Estimates, from a fitted model

For each compound: ML-estimated enthalpy of formation ΔH_f [eV/atom]; ML-estimated thermal conductivity κ [W/(cm K)]
LiAu (lithium auride) -0.48 0.90
NiW6O13 -1.93 0.076
Li₁₅W₃Br₃N₁₀ -0.93 0.0285
Tl₃SiV₃O₁₄ -1.91 0.0185
SrY₂ZnO₅ -3.28 0.0233
Hf₃Co₄ -0.41 0.066
SrH4SO6 -1.75 0.0104
CrBi2O6 -1.47 0.0164
NaIn₂IF₈ -2.42 0.0110
SGa₂N₄ (Fd3̄m, #227) -0.15 0.109
Nb2B3 -0.80 0.83
SrAsO4 -2.29 0.0280
LaIn -0.59 0.132
RuGe2 -0.27 0.061
Ho₅Os₂O₁₂ -3.01 0.0285
AuSbO₄ -0.90 0.086
PrB2 -0.56 0.282
Te(SO₃)₂ -1.19 0.0200
Tb₃AlFeGe₂Se₉ -1.24 0.0077
Rb₃Zn₂HgF₈ -2.63 0.0185
Cu₁₂Cr₄S₁₃ -0.50 0.0130
Eu2Y3N9O30 -1.36 0.0244
YMg₃ -0.14 0.411
MgAl₂F₈ -3.88 0.076